Surrogate-model predictions for real and hypothetical materials (not first-principles results):

Formula  Theory  Remark  φBn [eV]
ML MoS2 on a Ta(100) electrode  ML-r2SCAN+rVV10 with HSE06 band edges  this method failed a lab check  0.91
monolayer GeSe on Cr(110)  ML-r2SCAN+rVV10 with HSE06 band edges  this method failed a lab check  1.04
ML PtSe2 on a VN(100) electrode  ML-r2SCAN+rVV10 with HSE06 band edges  this method failed a lab check  0.52
ML SnSe2 on a Pt(111) electrode  ML-r2SCAN+rVV10 with HSE06 band edges  this method failed a lab check  0.11
ML phosphorene on a Co(0001) electrode  ML-r2SCAN+rVV10 with HSE06 band edges  this method failed a lab check  0.57
ML α-In2Se3 (tetrahedral In down) on a Ni(100) electrode  ML-r2SCAN+rVV10 with HSE06 band edges  this method failed a lab check  0.23
ML BiOBr on a RhTe2 electrode  ML-r2SCAN+rVV10 with HSE06 band edges  this method failed a lab check  0.23
ML WSi2N4 on a Ti2CCl2 electrode  ML-r2SCAN+rVV10 with HSE06 band edges  this method failed a lab check  2.00
ML MoSe2 on a TiSe2 electrode  ML-r2SCAN+rVV10 with HSE06 band edges  this method failed a lab check  1.54
monolayer antimonene on Ag(111)  ML-r2SCAN+rVV10 with HSE06 band edges  this method failed a lab check  0.59
ML BiOBr on an Au(100) electrode  ML-r2SCAN+rVV10 with HSE06 band edges  this method failed a lab check  -0.20
ML HfS2 on an Al(110) electrode  ML-r2SCAN+rVV10 with HSE06 band edges  this method failed a lab check  0.26
ML BiOCl on a ZrN(100) electrode  ML-r2SCAN+rVV10 with HSE06 band edges  this method failed a lab check  -0.75
ML InSe on a Cd(10-10) electrode  ML-r2SCAN+rVV10 with HSE06 band edges  this method failed a lab check  0.14
monolayer MoSe2 on VS2  ML-r2SCAN+rVV10 with HSE06 band edges  this method failed a lab check  1.51
ML HfS2 on an Ag(110) electrode  ML-r2SCAN+rVV10 with HSE06 band edges  this method failed a lab check  0.23
ML PbI2 on a NiTe2 electrode  ML-r2SCAN+rVV10 with HSE06 band edges  this method failed a lab check  0.36
ML ZrS2 on a Ta2Se electrode  ML-r2SCAN+rVV10 with HSE06 band edges  this method failed a lab check  0.26
ML Bi2Se3 on a NbN(100) electrode  ML-r2SCAN+rVV10 with HSE06 band edges  this method failed a lab check  -0.86
ML PbI2 on a Pd(110) electrode  ML-r2SCAN+rVV10 with HSE06 band edges  this method failed a lab check  0.88
monolayer GeS on Zn(10-10)  ML-r2SCAN+rVV10 with HSE06 band edges  this method failed a lab check  0.94
monolayer ZrS2 on Co(0001)  ML-r2SCAN+rVV10 with HSE06 band edges  this method failed a lab check  0.41
ML BiOI on a Sn(101) electrode  ML-r2SCAN+rVV10 with HSE06 band edges  this method failed a lab check  -0.37
ML SnS2 on a CuZn(110) electrode  ML-r2SCAN+rVV10 with HSE06 band edges  this method failed a lab check  0.66